Machine-learning estimates, not calculations

At the ML-predicted r2SCAN+rVV10 level, Ni(111) bonded to B-terminated ZrB₂(0001) (remark: this method has passed no lab check, and failed one on pairs that react) shows a work of separation of 5.42 J m⁻².

At the ML-predicted r2SCAN+rVV10 level, a film of Ti₅Te₄(100) [I4/m] on MgTi₂O₅(001) [Cmcm] (remark: this method failed a lab check: work of separation) shows a work of separation of 0.88 J m⁻².